monolayer SnO in contact with Al(110) was studied in ML-r2SCAN+rVV10, where its unrelaxed work of separation equals 0.63 J/m². Ca10Si6Cl [I-42m] was studied in ML-r²SCAN, where its bulk modulus equals 43.2 GPa. Within ML-r2SCAN+rVV10, a stack of two MnGeI monolayers (remark: this method failed a lab check) is found to have a work of separation of 0.274 J/m². Be3Mn4S3O12Se [P-43n] was studied in ML-r2SCAN+U (remark: without LO-TO splitting), where its top optical phonon equals 1050 cm⁻¹.